Estimated by a model fitted to DFT

zinc-blende GaAs (space group F-43m), Mn_Ga-Fe_i complex
functional: ML-estimated HSE06
binding energy with the Fermi level at the valence band's top: 0.34 eV

4H-SiC, complex of an Al_C substitution and P at a Si site
functional: ML-HSE06
energy gain upon Al_C(-1) + P_Si(+1) → Al_C–P_Si(0): 1.36 eV

diamond cubic Si, interstitial Mn adjacent to substitutional Lu on the Si site
functional: estimated HSE06
reaction energy gain for Lu_Si(0) + Mn_i(+2) → Lu_Si–Mn_i(+2): 1.02 eV

baddeleyite-type hafnium dioxide, C interstitial defect paired with a vanadium interstitial defect
functional: surrogate HSE06
binding energy (positive if they attract) (C_i(+1) + vanadium_i(+2) → C_i–vanadium_i(+3)): 0.44 eV

cubic Sc2O3 (space group Ia-3), B_Sc-V_Sc pair
functional: ML-predicted HSE06
defect-pair binding energy for B_Sc(0) + v_Sc(-1) → B_Sc–v_Sc(-1): 1.19 eV

HfSiO4 (space group I41/amd), Sb at a site normally held by Si in the first coordination shell of Ti at a site normally held by Hf
functional: estimated HSE06
energy lowering upon pairing, Sb_Si(+1) + Ti_Hf(0) → Sb_Si–Ti_Hf(+1): 0.24 eV

wurtzite GaN (space group P63mc), C_Ga-Li_i pair
functional: surrogate HSE06
binding energy of the pair in charge state +1: 0.66 eV

quartz (SiO2) (space group P3221), first-neighbour pair formed by interstitial H and Ba on the Si sublattice
functional: ML-estimated HSE06
fixed-charge binding energy (q = -3): -0.89 eV

InGaZnO4 (space group P2/m), Al at a site normally held by Ga in the first coordination shell of Ga substituting for Zn, an ordered alloy
functional: surrogate HSE06
fixed-charge binding energy for Al_Ga(0) + Ga_Zn(+1) → Al_Ga–Ga_Zn(+1): 0.02 eV

rhombohedral perovskite LaAlO3, complex of a phosphorus atom occupying an oxygen site and a missing aluminum atom
functional: ML-HSE06
binding energy of the neutral pair: 6.58 eV

wurtzite ZnO (space group P63mc), extra Zn atom between lattice sites paired with I substituting for O at nearest-neighbour distance
functional: surrogate HSE06
complex binding energy, I_O(+1) + Zn_i(+2) + e⁻ → I_O–Zn_i(+2): -0.67 eV

zinc-blende SiGe (space group F-43m), Na_Ge-Sn_Ge pair, an ordered alloy
functional: surrogate HSE06
fixed-charge binding energy (q = -1): 0.25 eV